Approximate values from a learned model for real and hypothetical materials (not simulated directly):

At the ML model of a dielectric-dependent hybrid with spin–orbit coupling level, β-Al0.75Ga1.25O3/β-Al1.5In0.5O3 on β-In0.25Ga1.75O3(010) (remark: this method failed a lab check) shows a valence-band edge of β-Al$_{0.75}$Ga$_{1.25}$O$_3$ above that of β-Al$_{1.5}$In$_{0.5}$O$_3$ of 0.28 eV. According to ML-r2SCAN+rVV10, P63/mmc WSe2(0001) on I4/mcm CuAl2(101) (remark: this method failed a lab check) has a work of separation per unit area of 0.46 J/m2. According to ML-r2SCAN, the Mo_B–B_Mo double antisite in B1 Mo1 (space group Pmma) (charge: 0) has a formation energy of a close antisite pair of 6.16 eV. According to ML-r2SCAN, Ca2 Pt6 Si1 (space group P$\bar{4}$m2) has a B$_0$ of 156 GPa. According to ML-r2SCAN and r2SCAN+rVV10, Ca8 F27 K6 Nb3 O10 (space group Cmcm) has a clamped-ion dielectric permittivity ε(∞) of 2.27. According to ML-DD-RSH-CAM, an interstitial H atom (H$_\text{i}$) in Ca3 Ge1 O1 (space group Imma) (remark: further charges may be stable) has an ε(+/0) − E$_v$ of 0.47 eV. According to ML-r2SCAN+rVV10, K2 Pu1 Se3 (space group C2/m) has a valence-band hole effective mass of 3.3 m₀. According to ML-HSE06, glassy P$_{85}$Ge$_{15}$ (remark: a learned potential made the glass) has a predicted band gap excluding tail states of 2.12 eV.